# Learned estimates of DFT results for real and hypothetical materials

When C28H18Sr6O10Zn2 (P-1) is calculated with ML-r²SCAN with spin–orbit coupling, the r2SCAN+SOC band gap is 3.5 eV.
When Sr3P4O13 (C2/c) is calculated with ML-r²SCAN with spin–orbit coupling, the r2SCAN+SOC band gap is 6.1 eV.
We ran ML-r²SCAN with spin–orbit coupling on Li4RuH6 (lithium ruthenium hydride) (R-3c) and found that its r2SCAN+SOC band gap is 2.8 eV.
When C2H2BNF4 (P21) is calculated with ML-r²SCAN with spin–orbit coupling, the r2SCAN+SOC band gap is 6.6 eV.
When K2AgInH6 (potassium silver indium hydride) (P21/c) is calculated with ML-r²SCAN with spin–orbit coupling, the r2SCAN+SOC band gap is 2.5 eV.
When Fr4CsKV2Te8 (P1) is calculated with ML-r²SCAN with spin–orbit coupling, the r2SCAN+SOC band gap is 0.7 eV.
We ran ML-r²SCAN with spin–orbit coupling on TiFrIO6 (P312) and found that its r2SCAN+SOC band gap is 2.3 eV.
We ran ML-r²SCAN with spin–orbit coupling on Cs2PuS3 (Cmcm) and found that its r2SCAN+SOC band gap is 0.6 eV.
We ran ML-r²SCAN with spin–orbit coupling on WMoMgCaO8 (Cmce) and found that its r2SCAN+SOC band gap is 3.6 eV.
When In2ScYCs2O7 (P-1) is calculated with ML-r²SCAN with spin–orbit coupling, the r2SCAN+SOC band gap is 3.1 eV.
We ran ML-r²SCAN with spin–orbit coupling on Sc3InSe6 (P-6m2) and found that its r2SCAN+SOC band gap is 0.8 eV.
When C14H17ClTe3S (P21) is calculated with ML-r²SCAN with spin–orbit coupling, the r2SCAN+SOC band gap is 2.1 eV.